Predictions of a model fitted to DFT for materials that may not exist

Calculations on amorphous Hf65Y19Mg16 oxynitride with 30% N with ML-r2SCAN+rVV10 (remark: a learned potential made the glass) yield a modulus of elasticity of 143 GPa. With ML-r2SCAN+rVV10 with HSE06 band edges, we obtain for 1L-PdS2 supported on ZrSiTe (remark: this method failed a lab check) an n-type Schottky barrier height of 0.93 eV.